# Estimates from a network trained on simulations for real and hypothetical materials (not simulated directly)

When P63/mmc Cr2AlC(0001) on Im-3m W(100), fit 3 is calculated with ML-r²SCAN+rVV10, the contact potential is 0.3 eV.
When Pd₅Ba₂P₄ (Fmmm) is calculated with ML-r²SCAN, the interband ε2 (5 eV) is 6.4.
When the junction between In₀.₅₆₂₅Al₀.₄₃₇₅As₀.₈₁₂₅P₀.₁₈₇₅ and In₀.₀₆₂₅Al₀.₉₃₇₅As₀.₅Sb₀.₅, coherently strained to (001)-oriented InP is calculated with ML-HSE06+SOC, the predicted second layer's gap is 1.5 eV.
When As on Al's site in GaAlAs2 (P-4m2) (in the growth that favours it most) is calculated with ML-r²SCAN with HSE06 band edges (remark: further charges may be stable), the formation energy with Fermi level at valence band top (charge -1) is 3.5 eV.
We ran ML-r²SCAN+U shifted to the HSE06 gap on Sc₃Sr₅O₁₂F (P2₁) and found that its birefringence at long wavelengths is 0.05.
We ran ML-r²SCAN on FeCaNaO₄ (I4mm) and found that its magnon bandwidth is 168 meV.
When BiRhS2 (P3m1) is calculated with ML-r²SCAN+rVV10, the vibrational free energy (100 K) is 31 meV/atom.
We ran ML-r²SCAN on BaPdSn2 (Cmcm) and found that its plasmonic quality −ε1/ε2 at 633 nm is 0.1.
When Co2Au (Pnma) is calculated with ML-r²SCAN, the log moment slope with log volume is 0.4.
We ran ML-r²SCAN+rVV10 on NaYSe2 (R-3m) and found that its transverse sound speed is 2.6 km/s.
When Ir₈Ni₉GaTa₁₆ (P-6) is calculated with ML-r²SCAN, the elastic constant (C13) is 184 GPa.
We ran ML-r²SCAN+rVV10 shifted to the HSE06 gap on C₁₀H₁₆B₂N₂O₂ (C2/c) and found that its refractive index at 589 nm is 1.7.